PbHo2Te4 (P2/m), Ho vacancy
functional: ML-hybrid DFT (HSE06)
remark: further charges may be stable; 4f levels left out
acceptor ionization energy (-1/0): 0.1 eV

R-3m RbTmS2(10-14) on Pnma SrCaSi(001)
functional: ML-r²SCAN+rVV10 with HSE06 band edges
remark: 4f levels left out
valence-band offset (RbTmS2 minus SrCaSi): -2.6 eV

Sr2AlGeP (P21/m), Gd-on-Sr substitution, under the most favorable growth conditions for the defect
functional: ML-r²SCAN+rVV10 with HSE06 band edges
remark: further charges may be stable
formation energy with the Fermi level at midgap: 0.4 eV

a-HfO2-SiO2-La2O3-TiO2 (23.5 mol% SiO2, 12.3 mol% TiO2 and 11.7 mol% La2O3, balance HfO2)
functional: ML-r²SCAN+rVV10
remark: a learned potential made the glass
Young's modulus of elasticity: 106 GPa

KSb3O8 (Pc)
functional: ML-r²SCAN+rVV10
compression modulus: 109 GPa

Ti2Rh3Zn (P-3m1)
functional: ML-DFT (r2SCAN)
plasma energy: 2.9 eV

Nd3MoO6(BO3) (P63)
functional: ML-DFT (r2SCAN)
remark: 4f levels left out
predicted energy gap: 3.2 eV

NaLaGa4S8 (Fddd), N-on-S substitution
functional: ML-DD-RSH-CAM
remark: further charges may be stable
acceptor ionization energy (-1/0): 1.5 eV

YSF (10-10) [P63/mmc]/4H SiC (10-10) heterojunction
functional: ML-r²SCAN+rVV10 with HSE06 band edges
valence-band offset (YSF minus SiC): -0.9 eV

Ba2AlNbO6 (P-3m1)
functional: ML-HSE06 with spin-orbit coupling where it matters, over all directions
effective mass of electrons: 1.1 m_e

NaSiHg (10-12) (P-3m1)
functional: ML-r²SCAN+rVV10
workfunction: 3.6 eV

Mg3Np6Pa2CuO24 (001) (P2)
functional: ML-r²SCAN+U+rVV10
surface energy per unit area: 1.0 J m⁻²